Estimates for ideal, clean interfaces

Within ML-estimated r2SCAN+rVV10, face-centered cubic Ag(110) on cubic LaSn<sub>3</sub>(100) is found to have a work of separation of 1.61 J/m². Within ML-estimated r2SCAN+rVV10, orthorhombic BaPd(111) on rhombohedral Ca<sub>2</sub>PI(10-14) (remark: this method failed a lab check: work of separation) is found to have a work of separation of 0.65 J/m². Within ML-estimated r2SCAN+rVV10, cubic TiN(100) on orthorhombic TlF<sub>3</sub>(010) (remark: this method failed a lab check: work of separation) is found to have a work of separation of 4.06 J/m². Cu3Au(111) on YF3(001) (β-YF3 structure) was studied in ML-estimated r2SCAN+rVV10 (remark: this method failed a lab check: a work of adhesion's change between two substrates), where its work of separation equals 0.65 J/m². Fm-3m GeTe(110) on P63/mmc K3Sb(10-10) was studied in ML-estimated r2SCAN+rVV10, where its work of separation equals 0.54 J/m². α-Al(100) on tetragonal SrGa<sub>4</sub>(101) was studied in ML-estimated r2SCAN+rVV10, where its work of separation equals 1.71 J/m². Within ML-estimated r2SCAN+rVV10, P63/mmc Ta3AlC2(0001) on Pm-3m FeRh(100) is found to have a work of separation of 4.69 J/m². Within ML-estimated r2SCAN+rVV10, hexagonal LaZn<sub>5</sub>(10-10) on hexagonal TaB<sub>2</sub>(0001) is found to have a work of separation of 3.57 J/m².